All results below come from a machine-learned surrogate that estimates what the named method would give; none is a calculation or measurement. Some random noise has been added.

At the surrogate r2SCAN level, the energy of segregation (dopant at the optimal interface site minus dopant in the semiconductor) for the Nb interstitial at the interface that Ge(110) forms with Tl (remark: an idealized interface) is -1.4 eV.
If you need the pair binding strength (energy by which the neutral pair lies below its separate neutral constituents) for a single Br atom replacing Se and Pt on the Mo sublattice side by side in monolayer MoSe2, surrogate HSE06 gives 2.7 eV.
Applied to Al at an interstitial site next to substitutional La on the Ga site in GaAs (F-43m) (remark: all defects neutral), surrogate HSE06 gives the pairwise binding energy as 1.6 eV.
For a system consisting of the vacancy-dopant cluster ZnV in Ge with an extra Ru atom between lattice sites attached, the surrogate HSE06 interstitial binding energy (relative to the existing neutral cluster and a distant neutral interstitial, positive if bound) is 3.5 eV.
The surrogate HSE06 pairwise binding energy for one N atom in place of a host Ge atom with interstitial N as its nearest neighbour in SiGe, ordered as zinc blende (the real alloy is random) (remark: all defects neutral) is 2.8 eV.
Evaluating the pair stabilization energy (energy saved by combining two neutral defects into a neutral complex) for the nearest-neighbour pair of the Mo_W substitutional defect and a single H interstitial in bulk 2H-WSe2 with surrogate HSE06 gives 1.4 eV.
Applied to substitutional Nb on the Si site and an interstitial N atom on neighbouring sites in 3C-SiC (remark: all defects neutral), surrogate HSE06 gives the defect-pair binding energy as about 2.5 eV.
In the case of the nearest-neighbour pair of substitutional Zr on the Si site and W substituting for Si in Si, the complex binding energy (sum of the two neutral formation energies minus that of the neutral pair) from surrogate HSE06 is 2.44 eV.
Surrogate r2SCAN predicts the solute segregation energy (energy with the dopant at its preferred interface site less that with it in the semiconductor) for B substituting for Si at the plane of contact between Ti2Cu3 and Si(001) (remark: an idealized interface) to be -1.8 eV.
Result for the Pt(111)/AlF3(01-12) (rhombohedral trifluoride structure) interface after the addition of 1.1e15 atoms/cm² of Mg (remark: this method failed a lab check: a work of adhesion's change between two substrates), surrogate r2SCAN+rVV10 level, relaxed work of separation (impurity left on the energetically preferred surface): 0.90 J/m2.
Within the surrogate r2SCAN+rVV10 approximation, the relaxed work of separation (impurity left on the energetically preferred surface) for the Au(111)/NbN(001) (rock salt structure) stack with 13.1 atoms/nm² of S between the layers (remark: this method has passed no lab check, and failed one on pairs that react) takes the value 0.5 J/m².
Density functional theory with surrogate HSE06 puts the neutral-pair binding energy (positive when the pair is more stable than its separate neutral parts) for the Br_As substitutional defect and a single Cl atom replacing As in adjacent positions in the GaAs lattice at 0.1 eV.
According to surrogate HSE06, the neutral complex binding energy for one Ge atom in place of a host B atom directly beside one Pt atom in an interstitial position in BN (F-43m) equals 1.51 eV.
Modelling a single Ca atom replacing Ge and substitutional F on the Ge site in adjacent positions in the germanium lattice with surrogate HSE06, one finds that the neutral-pair binding energy (positive when the pair is more stable than its separate neutral parts) is 3.46 eV.
Method: surrogate HSE06; property: pair binding energy (energy of the isolated neutral defects minus that of the neutral pair); structure: one Cl atom in place of a host Se atom adjacent to the Ru adatom in monolayer MoSe2; value: 2.0 eV.
With surrogate HSE06, the association energy (energy released on pairing, with all species neutral) for Se occupying one Si site adjacent to Sc on the Ge sublattice in SiGe, ordered as zinc blende (the real alloy is random) is 2.4 eV.
Based on surrogate r2SCAN, the segregation energy for a single Mo interstitial in the interfacial region of amorphous Dy0.9Si0.1O1.55/SiGe(001) (remark: an idealized interface; a learned potential made the glass) is estimated at about -3.59 eV.
